Formula, Symmetry, Functional, Predicted band gap [eV]
SnGe2SeS3, P3, ML-HSE06, 1.49
GaInHfS₃, "C222₁, #20", ML-HSE06, 0.74
Pt2SnAs2Te, P21, ML-HSE06, 0.32
W₂TeI₃, "P3m1, #156", ML-HSE06, 1.69
BaCrIO₆, "P312, #149", ML-GW (G0W0 from r2SCAN), 3.41
AsBrF₆, "R3̄m, #166", ML-HSE06, 4.44
Ba₄W₃TeO₁₆, "P4̄, #81", ML-HSE06, 5.29
KHgRhGeTe₄, "C2, #5", ML-DD-RSH-CAM with spin-orbit coupling, 0.92
RbKTiO₃, "P3m1, #156", ML-DD-RSH-CAM with spin-orbit coupling, 7.54
C₁₆H₂₀N₁₀O₄S₂Zn, "P1̄, #2", ML-HSE06, 3.53
Ca₂CsGaTe₄, "I4̄2m, #121", ML-HSE06, 2.43
Ba2SnS4, P2/m, ML-DD-r2SCANH with spin-orbit coupling, 2.66
CuV2S6, C2/c, ML-HSE06, 0.00
LaU2O6, I-4m2, ML-HSE06, 1.40
Ca2Mg7Al3P9, C2, ML-HSE06, 2.10
Sb₄TeMo₃O₂₂, "R32, #155", ML-HSE06, 3.94
chalcopyrite BeSnN₂, -, ML-GW (G0W0 from r2SCAN), 2.72
Ca2InF7, P21/c, ML-HSE06, 7.58
Sr5Zr2Se4N4O11, P-3m1, ML-HSE06, 3.37
YAg₈N₇O₁₆, "Cmc2₁, #36", ML-HSE06, 2.44
C13H15ClN4O3, P1, ML-DD-r2SCANH with spin-orbit coupling, 5.30
Ti4Ni2N, Fd-3m, ML-HSE06, 0.00
Al32Si16Te15S, P-4, ML-HSEsol, 1.51
Ba₁₀Bi₃Sb₃, "P6̄2m, #189", ML-HSE06, 0.00
Ra2Si2IBrO12, P312, ML-HSE06, 3.83
Y₁₆FeW₇O₄₈, "P1, #1", ML-HSE06, 2.25
NH₄AuBr₃, "Pmc2₁, #26", ML-HSE06, 0.45
KGaHfS₃, "R3̄m, #166", ML-HSE06, 1.01
cupric sulfide, "C2/c, #15", ML-HSE06, 0.00
Cs₃Ta₂S₁₁, "R32, #155", ML-HSE06, 2.61
NaSc2Mo2O8(OH)·H2O, Cm, ML-HSE06, 3.13
Ga₂Ag₁₀Pt₆Pb₃, "R3̄, #148", ML-HSE06, 0.00